Learned estimates of DFT results for known or invented materials:

- orthorhombic Sc4As2Te3 (Immm, orthorhombic): ML-DFT (r2SCAN) Young's modulus 93 GPa
- rhombohedral intermetallic Sc4AgInAl2 (R-3m, rhombohedral): ML-DFT (r2SCAN) Young's modulus 90 GPa
- Na2CaSn3B2S10 (P222): ML-r2SCAN+rVV10 Young's modulus 40.0 GPa
- trigonal lanthanum aluminum oxide (La2AlO3) (P-3m1, trigonal): ML-DFT (r2SCAN) Young's modulus 169 GPa